# Surrogate-model predictions for real and hypothetical materials

Calculations on a Sr3Nb electrode on a-SiO2 with ML-r²SCAN (remark: a learned potential made the glass; this method failed a lab check) yield an effective work function (EWF) of 2.89 eV.
With ML-r²SCAN, we obtain for Eu3Zr6Al6Ag9Pt2 (space group #65) a bulk modulus B of 98 GPa.
With ML-r²SCAN, we obtain for HfV6Sn4 (space group #166) an ωp of 2.00 eV.
With an ML model of the study of adsorption in HSE06+D4 (starting from r²SCAN's structures), we obtain for the (110) surface of Gd6Ni (space group Cmcm) a HSE06-D4 adsorption energy of OH of -2.61 eV.
Calculations on Mg2NiCu3 (space group #166) with ML-r²SCAN, quasi-harmonic to first order yield an average linear CTE at 300 K (r2SCAN) of 14.3 10⁻⁶/K.
With ML-r²SCAN, we obtain for RbSrWReO8 (space group P3m1) a bulk modulus B of 33.0 GPa.
Calculations on a (010)-oriented surface of Bi8Fe3IrTa3SbO28 (space group #1) with ML-r²SCAN yield a γ_surf of 0.90 J/m².
Calculations on TaGeSbSe glass (atomic ratio Ta:Ge:Sb:Se = 17:19:23:41) with ML-r²SCAN+rVV10 (remark: a learned potential made the glass) yield a material density of 6.37 g/cm^3.
With ML-r²SCAN, we obtain for Ba4LuYGa2O10 (space group #2) a formation enthalpy of -3.04 eV per atom.
With ML-r²SCAN, we obtain for a (103)-oriented surface of BaAc2Ga2O7 (space group #139) an ionization potential of 4.68 eV.
With ML-r²SCAN, we obtain for a (10-11)-oriented surface of Mg2Ni4Ge2C (space group #189) a γ_surf of 1.41 J/m².
Calculations on amorphous Sb24Ge11Te65 with ML-r²SCAN+D3 (remark: a learned potential made the glass) yield an energy of formation (E_form) of 0.02 eV per atom.
Calculations on interstitial S in Gd3CuSiS7 (space group P63) (in the growth that favours it most) with ML-r²SCAN+rVV10 with HSE06 band edges (remark: further charges may be stable) yield an energy of defect formation with the Fermi level at the gap centre of 1.92 eV.
With ML-r²SCAN, we obtain for ZrHoAg2 (space group Pmmn) an ωp of 3.46 eV.
With ML-r²SCAN+U, we obtain for HgNi3(CO3)4 (space group #155) a hole effective mass mp* of 4.8 m_e.
With ML-r²SCAN, we obtain for OsCu on amorphous Al2O3 (remark: a learned potential made the glass) a work of separation W_sep without relaxation of 1.30 J/m².